Surrogate-model predictions

When S migration by the vacancy mechanism in ZrSiO4 (I41/amd) (zircon-type, on O's site, paired with a vacancy of O, charge 0) is calculated with surrogate r2SCAN, the migration barrier is 4.03 eV.
We ran ML-HSE06 on the C–vacancy pair moving on the O sublattice in α-quartz germanium oxide (q=0) and found that its migration barrier is 3.09 eV.
When Au migration by the interstitial mechanism in InP (F-43m) (zinc-blende, charge +1) is calculated with ML-estimated r2SCAN, the migration barrier is 0.65 eV.
When Si migration by the interstitial mechanism in GaP (F-43m) (zinc-blende, charge +4) is calculated with surrogate HSE06, the migration barrier is 1.73 eV.
We ran ML-estimated r2SCAN on the Cd–vacancy pair moving on the Ni sublattice in orthorhombic nickel monosilicide and found that its migration barrier is 2.48 eV.
We ran ML-estimated HSE06 on Bi diffusing interstitially in β-trisilicon tetranitride (q=-1) and found that its migration barrier is 0.25 eV.
When the Lu–vacancy pair moving on the In sublattice in bixbyite indium sesquioxide (q=-3) is calculated with ML-estimated r2SCAN, the migration barrier is 2.54 eV.
We ran ML-predicted r2SCAN on Pd diffusing interstitially in rhombohedral yttrium oxide fluoride (q=0) and found that its migration barrier is 1.32 eV.
We ran estimated r2SCAN on Ti migration by the interstitial mechanism in ZnSe (F-43m) (zinc-blende, charge +2) and found that its migration barrier is 1.2 eV.
When Mn diffusing interstitially in wurtzite aluminium nitride (q=+2) is calculated with estimated r2SCAN, the migration barrier is 1.96 eV.
We ran ML-estimated r2SCAN on the In–vacancy pair moving on the Zr sublattice in tetragonal zirconium oxide (q=-5) and found that its migration barrier is 2.57 eV.
We ran ML-predicted r2SCAN on C migration by the vacancy mechanism in Si (Fd-3m) (diamond-cubic, on Si's site, paired with a vacancy of Si, charge -2) and found that its migration barrier is 2.51 eV.